# A fitted model's guesses for possibly hypothetical materials (not first-principles results)

bilayer of PbSb2F12 by ML-r2SCAN+rVV10 (remark: this method failed a lab check) → work of separation 0.326 J m-2
bilayer of CrCo2Te3 by ML-r2SCAN+rVV10 (remark: this method failed a lab check) → work of separation 0.362 J m-2
bilayer AgCN2Rb3 by ML-r2SCAN+rVV10 (remark: this method failed a lab check) → work of separation 0.312 J m-2
bilayer of Nb2AgS4 by ML-r2SCAN+rVV10 (remark: this method failed a lab check) → work of separation 0.406 J m-2
bilayer of LaAgP2S6 by ML-r2SCAN+rVV10 (remark: this method failed a lab check) → work of separation 0.253 J m-2
bilayer of Ca2CuO2Br2 by ML-r2SCAN+rVV10 (remark: this method failed a lab check) → work of separation 0.274 J m-2
bilayer Bi2Te3 by ML-r2SCAN+rVV10 (remark: this method failed a lab check) → work of separation 0.301 J m-2
bilayer of Hf2PTe2 by ML-r2SCAN+rVV10 (remark: this method failed a lab check) → work of separation 0.355 J m-2
bilayer of NiS by ML-r2SCAN+rVV10 (remark: this method failed a lab check) → work of separation 0.454 J m-2
double-layer Bi by ML-r2SCAN+rVV10 (remark: this method failed a lab check) → work of separation 0.374 J m-2
bilayer of In2Se5 by ML-r2SCAN+rVV10 (remark: this method failed a lab check) → work of separation 0.317 J m-2
bilayer of Hf3S2 by ML-r2SCAN+rVV10 (remark: this method failed a lab check) → work of separation 0.496 J m-2
bilayer of PbCl2 by ML-r2SCAN+rVV10 (remark: this method failed a lab check) → work of separation 0.254 J m-2
bilayer of ZrSe5 by ML-r2SCAN+rVV10 (remark: this method failed a lab check) → work of separation 0.275 J m-2
bilayer of B2S2O9 by ML-r2SCAN+rVV10 (remark: this method failed a lab check) → work of separation 0.239 J m-2
bilayer of ScFNi by ML-r2SCAN+rVV10 (remark: this method failed a lab check) → work of separation 0.333 J m-2
bilayer of InSbS4 by ML-r2SCAN+rVV10 (remark: this method failed a lab check) → work of separation 0.257 J m-2
bilayer of LuCl(SH)2 by ML-r2SCAN+rVV10 (remark: this method failed a lab check) → work of separation 0.472 J m-2
bilayer of ZrCl2 by ML-r2SCAN+rVV10 (remark: this method failed a lab check) → work of separation 0.251 J m-2
bilayer of Li2WSe4 by ML-r2SCAN+rVV10 (remark: this method failed a lab check) → work of separation 0.205 J m-2
bilayer CuBiP2S6 by ML-r2SCAN+rVV10 (remark: this method failed a lab check) → work of separation 0.266 J m-2
bilayer Sb2O5 by ML-r2SCAN+rVV10 (remark: this method failed a lab check) → work of separation 0.475 J m-2
bilayer of MnOI by ML-r2SCAN+rVV10 (remark: this method failed a lab check) → work of separation 0.265 J m-2
bilayer Nb2O5 by ML-r2SCAN+rVV10 (remark: this method failed a lab check) → work of separation 0.435 J m-2
bilayer of La2Te3 by ML-r2SCAN+rVV10 (remark: this method failed a lab check) → work of separation 0.279 J m-2
bilayer of CsHg5Cl11 by ML-r2SCAN+rVV10 (remark: this method failed a lab check) → work of separation 0.375 J m-2
bilayer CuSe by ML-r2SCAN+rVV10 (remark: this method failed a lab check) → work of separation 0.374 J m-2
bilayer of TaS2Cl2 by ML-r2SCAN+rVV10 (remark: this method failed a lab check) → work of separation 0.228 J m-2
bilayer CrSe (group 194) by ML-r2SCAN+rVV10 (remark: this method failed a lab check) → work of separation 0.410 J m-2
bilayer NbCoTe2 by ML-r2SCAN+rVV10 (remark: this method failed a lab check) → work of separation 0.372 J m-2
bilayer of ZrTeSe by ML-r2SCAN+rVV10 (remark: this method failed a lab check) → work of separation 0.295 J m-2
bilayer of BiI2 by ML-r2SCAN+rVV10 (remark: this method failed a lab check) → work of separation 0.194 J m-2